Values estimated by a neural network for known or invented materials

Task: estimate the ML-r2SCAN result for Ga3In5Ca10Sr3 (I41/amd, tetragonal).
Answer: Q_LSP (−ε′/ε″) at 633 nm 0.31